ML estimates for possibly hypothetical materials:

## YScBiTe (space group R3m)
ML-HSE results
estimated VBM–CBM gap: 0.00 eV

## Mg3Tl10V6NiO28 (space group P4/mmm)
ML-r²SCAN+U results
formation energy from the elements: -1.83 eV per atom

## La5Mn5S6N9 (space group C2/m)
ML-r²SCAN results
estimated VBM–CBM gap: 0.00 eV

## BaCaNi(31-2) surface (space group C2/m)
ML-r²SCAN results
r²SCAN adsorption energy of H: -0.70 eV